{"formula": "Ni4Ge", "sg": "I4/m", "xc": "ML-r²SCAN", "opaque-surface solar absorptance α_sol [%]": 34.0}
{"formula": "KPbBiCl6", "sg": "P-31c", "xc": "ML-r2SCAN+SOC", "r2SCAN+SOC band gap [eV]": 3.06}
{"formula": "Hf3Rh4Cu", "sg": "Pmmm", "xc": "ML-r²SCAN", "ε2^inter(3 eV)": 18.3}
{"formula": "BaRh2ZnGe", "sg": "I4mm", "xc": "ML-r²SCAN", "highest plasma frequency ωp in any direction [eV]": 2.62}
{"formula": "Na4AuH3", "sg": "Pmmm", "xc": "ML-r2SCAN+rVV10 shifted to the HSE06 gap", "zero-frequency electronic refractive index": 2.16}
{"formula": "ErPt6Ge", "sg": "Cmmm", "xc": "ML-r²SCAN", "ε1 at 633 nm": 2.6}
{"formula": "SOF2", "sg": "Pca2_1", "xc": "ML-r2SCAN+rVV10", "energy separation to the next conduction band [eV]": 0.01}
{"formula": "Na2Te2O5", "sg": "C2/c", "xc": "ML-r²SCAN", "highest long-wavelength LO phonon frequency ωLO [1/cm]": 774}
{"formula": "SrPdIrO6", "sg": "P-31c", "xc": "ML-r²SCAN", "relative change in magnetic moment per unit volumetric strain, (dM/M)/(dV/V)": 0.11}
{"formula": "Al(111) [Fm-3m]/CuGaTe2(110) [I-42d] interface", "xc": "ML-r2SCAN+rVV10 with HSE06 band edges", "remark": "this method failed a lab check", "Schottky barrier height for holes [eV]": 0.50}
{"formula": "SrCaSi", "sg": "Pnma", "xc": "ML-r2SCAN shifted to the HSE06 gap", "refractive index at 589 nm": 4.26}
{"formula": "C18H10Sr2CuO14", "sg": "P-1", "xc": "ML-r2SCAN+rVV10", "C66 [GPa]": 16.4}